Estimates for ideal, clean interfaces

| Formula | Theory | Remark | Work of separation [J/m²] |
|---|---|---|---|
| monoclinic Pt3Si(10-1) on a tetragonal Cr5B3(101) substrate | surrogate r2SCAN+rVV10 | - | 4.3 |
| cubic ZnS(110) on a rhombohedral Y6WO12(01-12) substrate | surrogate r2SCAN+rVV10 | - | 1.3 |
| orthorhombic AuSn4(001) on an orthorhombic Zr3AlN(001) substrate | surrogate r2SCAN+rVV10 | - | 2.1 |
| cubic Mo3Ge(110) on an orthorhombic BaZnF4(010) substrate | surrogate r2SCAN+rVV10 | this method failed a lab check: work of separation | 1.1 |
| bcc Cs(100) on a rhombohedral Ti5Al2C3(0001) substrate | surrogate r2SCAN+rVV10 | - | 0.7 |
| monoclinic CuAl(10-1) on a trigonal AlPO4(0001) substrate | surrogate r2SCAN+rVV10 | this method failed a lab check: work of separation | 1.7 |
| cubic Nb3Sn(110) on a WC-type ZrTe(10-10) substrate | surrogate r2SCAN+rVV10 | - | 1.8 |
| tetragonal BaHfN2(001) on a cubic InSb(100) substrate | surrogate r2SCAN+rVV10 | - | 0.9 |
| hexagonal Mg(0001) on a rhombohedral MgB9N(0001) substrate | surrogate r2SCAN+rVV10 | this method failed a lab check: work of separation | 1.4 |
| rhombohedral CaCN2(01-12) on a cubic MgSe(100) substrate | surrogate r2SCAN+rVV10 | - | 0.5 |
| tetragonal LuPO4(110) on an α-BaCu2S2(001) substrate | surrogate r2SCAN+rVV10 | - | 0.5 |
| cubic Mo3Si(100) on a cubic Ta3Al2C(100) substrate | surrogate r2SCAN+rVV10 | - | 5 |